A fitted model's guesses for materials that may not exist:

With ML-r2SCAN, we obtain for CsTlUO4 [I4mm] an n-type DOS effective mass of 35 m₀.
With ML-r²SCAN+rVV10, we obtain for Si18H36Ba4N8O6Te [P-1, no. 2] an n-type DOS effective mass of 3.1 m₀.
Calculations on Fr2Zn2SnTeS4 [P21] with ML-r²SCAN+rVV10 yield an n-type DOS effective mass of 0.38 m₀.
With ML-r²SCAN+rVV10, we obtain for SrAs2O4 [Cc] an n-type DOS effective mass of 3.5 m₀.
Calculations on LiHgAsS4 [I-4] with ML-r2SCAN yield an n-type DOS effective mass of 0.60 m₀.
Calculations on LuTeBr [Pmmn, no. 59] with ML-r²SCAN+rVV10 yield an n-type DOS effective mass of 1.23 m₀.
With ML-r2SCAN, we obtain for Pb2YbSbO6 [P21/c, no. 14] an n-type DOS effective mass of 16.4 m₀.
Calculations on Hg(PF6)I [P1] with ML-r²SCAN+rVV10 yield an n-type DOS effective mass of 0.82 m₀.
With ML-r2SCAN, we obtain for Ca2PO4 [Pbam, no. 55] an n-type DOS effective mass of 1.92 m₀.
Calculations on C9H10FNO2 [P-1, no. 2] with ML-r²SCAN+rVV10 yield an n-type DOS effective mass of 6.7 m₀.
Calculations on LiCuSnO4 [C2/m] with ML-r2SCAN yield an n-type DOS effective mass of 7.1 m₀.
With ML-r²SCAN+U+rVV10, we obtain for MnPaBr6 [P4/nmm, no. 129] an n-type DOS effective mass of 13.2 m₀.